ML-r²SCAN + spin-orbit coupling gives CaAgBiSO$_3$ (Pcca, No. 54) a conduction spin splitting of 0 meV.
ML-r²SCAN + spin-orbit coupling gives SrNiTeO5 (C2/c) a conduction spin splitting of 0 meV.